Estimates, from a fitted model

ML-estimated volume per atom [Å³]
CsTe3F5 = 22.8
Mo6NdS8 = 18.26
La3Ga2HO8 = 13.15
ErCd0.99Bi0.01 = 25.0
CdH3Li5S5 = 17.02
ScAsF6 = 15.84
EuMnGe2 = 20.4
Mn3Ga4Se3O18 = 13.15
NaB2H14C3ClO = 9.51
Li6ZnSb2 = 17.63
Ba2Ni(BO3)2 = 12.83
Ca6ScY(GaO3)6 = 13.50
Na3YMn3As3O15 = 12.56
RbGd2NiS4 = 23.6
CeAsO = 19.14
In0.904Nb4S7.2Se0.8 = 20.1
CoSnPS5 = 21.2
NaMgO2 = 10.82
GdAl3 = 19.83
Rb2Li0.95Cs0.05AsO4 = 17.00
Gd7Cl10 = 27.0
GdNiPO = 14.93
Zn2Hg2SF6 = 14.82
ZnInBr3 = 30.9